Rough figures, taken from calculations and perturbed at random

alpha-Al2O3 [R-3c], vacancy of Al next to a vacancy of O by approximate HSE06 (remark: v_Al can rearrange into a lower defect) => binding energy (positive if they attract) (v_Al(-1) + v_O(+2) → v_Al–v_O(+1)) 3.11 eV
monoclinic hafnium oxide, W substitutional on Hf adjacent to a H interstitial by approximate HSE06 (remark: some electrons of W_Hf–H_i(-2) may be the host's own) => transition level above valence band (-1/-2) 5.32 eV
α-quartz silica, As substitutional on Si adjacent to a Hf substitutional on Si by approximate HSE06 => binding energy (positive if they attract) (between neutral defects) 0.63 eV
wurtzite AlN [P63mc], Be on Al's site next to Hf on Al's site by approximate HSE06 => binding energy (positive if they attract) (Be_Al(0) + Hf_Al(+1) → Be_Al–Hf_Al(+1)) 0.03 eV
4H-silicon carbide, Al substitutional on Si adjacent to a Mg substitutional on Si by approximate HSE06 => binding energy (positive if they attract) (Al_Si(-1) + Mg_Si(-1) → Al_Si–Mg_Si(-2)) -0.44 eV
diamond cubic silicon [Fd-3m, no. 227], Ga substitutional adjacent to a Sn substitutional by approximate HSE06 => binding energy (positive if they attract) (Ga_Si(-1) + Sn_Si(0) → Ga_Si–Sn_Si(-1)) 0.22 eV